Machine-learning estimates, not calculations

According to estimated r2SCAN+rVV10, the Fm-3m La (111)/P-3m1 Li2CeP2 (10-11) interface (remark: this method failed a lab check: work of separation) has a work of separation of 1.9 J/m^2.
At the estimated r2SCAN+rVV10 level, Fd-3m Ti2C(100) on Fd-3m TiW(100) [bcc (100)] shows a work of separation of 4.9 J/m^2.
At the estimated r2SCAN+rVV10 level, the Pm-3m PaIr3 (111)/P4/mmm TiAlN2 (110) [rock salt (100)] interface shows a work of separation of 2.6 J/m^2.
At the estimated r2SCAN+rVV10 level, the P2_13 ZrOS (100)/I4/mcm Ba3TiS5 (001) interface shows a work of separation of 1.3 J/m^2.
According to estimated r2SCAN+rVV10, the Fd-3m YIr2 (110)/P6/mmm AlB2 (0001) interface has a work of separation of 4.7 J/m^2.
According to estimated r2SCAN+rVV10, Cmcm ZrSi2(001) on Fm-3m Ni(111) has a work of separation of 3.9 J/m^2.
According to estimated r2SCAN+rVV10, Im-3m W(100) on P4/nmm NdSF(001) (remark: this method failed a lab check: work of separation) has a work of separation of 2.2 J/m^2.
At the estimated r2SCAN+rVV10 level, the R-3m CaCN2 (01-12)/I4_1/a SrAu2O4 (112) interface shows a work of separation of 1 J/m^2.
According to estimated r2SCAN+rVV10, the Pm-3m SrHg (111)/Pm-3m HfRu (100) interface has a work of separation of 2.5 J/m^2.
At the estimated r2SCAN+rVV10 level, Sr (001)/MoC (10−10) (remark: this method has passed no lab check, and failed one on pairs that react) shows a work of separation of 2.2 J/m^2.
According to estimated r2SCAN+rVV10, the Pm-3m Ni3Si (100)/P6_3/mmc Ti (0001) interface has a work of separation of 5.8 J/m^2.
According to estimated r2SCAN+rVV10, Cmcm ScSi(111) on Fm-3m NbN(100) has a work of separation of 2.2 J/m^2.
At the estimated r2SCAN+rVV10 level, P4/mmm NbIr(101) on P6422 TaSi2(10-10) shows a work of separation of 4.1 J/m^2.
According to estimated r2SCAN+rVV10, the P6/mmm NbB2 (10-11)/P-3m1 BaMg2As2 (0001) interface (remark: this method failed a lab check: work of separation) has a work of separation of 1.3 J/m^2.
According to estimated r2SCAN+rVV10, P21/c Ba3As14(010) on Fm-3m CaO(100) has a work of separation of 0.3 J/m^2.
At the estimated r2SCAN+rVV10 level, the Cmcm CrB (010)/Pm-3m RbMnF3 (100) interface (remark: this method failed a lab check: work of separation) shows a work of separation of 2.1 J/m^2.